Estimates for ideal, clean interfaces

Calculations on Bi(0001) deposited on CaTiO<sub>3</sub>(001) with ML-estimated r2SCAN+rVV10 (remark: this method failed a lab check: a work of adhesion's change between two substrates) yield an ideal work of separation (W<sub>sep</sub>) of 0.35 J m-2.
Calculations on orthorhombic Si<sub>2</sub>CN<sub>4</sub>(100) with a cubic Mo<sub>3</sub>Ge(110) overlayer with ML-estimated r2SCAN+rVV10 (remark: this method failed a lab check: work of separation) yield a separation work of 2.38 J m-2.
Calculations on tetragonal Sr<sub>2</sub>Nb<sub>5</sub>O<sub>9</sub>(001) with an orthorhombic Hf<sub>3</sub>AlN(021) overlayer with ML-estimated r2SCAN+rVV10 yield a separation work of 2.25 J m-2.
With ML-estimated r2SCAN+rVV10, we obtain for orthorhombic BaPd(010) with a fcc Rh(111) overlayer a separation work of 2.04 J m-2.
Calculations on tetragonal Zr<sub>9</sub>S<sub>2</sub>(001) with a C15 ScNi<sub>2</sub>(100) overlayer with ML-estimated r2SCAN+rVV10 yield a separation work of 3.75 J m-2.
Calculations on trigonal MgI<sub>2</sub>(0001) with an orthorhombic V<sub>3</sub>B<sub>4</sub>(110) overlayer with ML-estimated r2SCAN+rVV10 (remark: this method failed a lab check: work of separation) yield a separation work of 0.32 J m-2.
With ML-estimated r2SCAN+rVV10, we obtain for orthorhombic SrSn(001) with a tetragonal Sn(101) overlayer a separation work of 1.15 J m-2.
With ML-estimated r2SCAN+rVV10, we obtain for hexagonal Mo<sub>2</sub>GaC(10-12) with a hexagonal Dy(0001) overlayer a separation work of 3.6 J m-2.